Learned estimates of DFT results (not first-principles results)

a Pt(001) coating on Ca-terminated CaZrO3(010) (orthorhombic perovskite type) was studied in ML-r2SCAN+rVV10 with HSE06 band edges, where its Schottky barrier to the conduction band equals 2.5 eV.

Zr(0001) on NaF(110) (rock salt structure) was studied in ML-r2SCAN+rVV10 with HSE06 band edges, where its Schottky barrier to the conduction band equals 1.7 eV.

a Mo(110) coating on KMgF3(110) (cubic perovskite type) was studied in ML-r2SCAN+rVV10 with HSE06 band edges, where its Schottky barrier to the conduction band equals 3.1 eV.

a Cr(110) coating on Y2Si2O7(111) (thortveitite type) was studied in ML-r2SCAN+rVV10 with HSE06 band edges, where its Schottky barrier to the conduction band equals 1.9 eV.